Approximate values from a learned model for materials that may not exist.

We ran ML-r2SCAN on Sc18Ge5S19 in P-3 and found that its formation energy is -1.91 eV/atom.
When ScTi13WC13N in P-1 is calculated with ML-PBEsol, the formation energy is -0.97 eV/atom.
When trigonal BiSeI in P-3m1, no. 164 is calculated with ML-rev-vdW-DF2, the formation energy is -0.39 eV/atom.
When Ba2AlSb8Au in P-6m2 is calculated with ML-r2SCAN, the formation energy is -0.42 eV/atom.